ML estimates for known or invented materials

Q: What does ML-r2SCAN, quasi-harmonic to first order give for AgSi [Pnma]?
A: The mean linear thermal expansion at 300 K by r2SCAN is 16 10⁻⁶/K.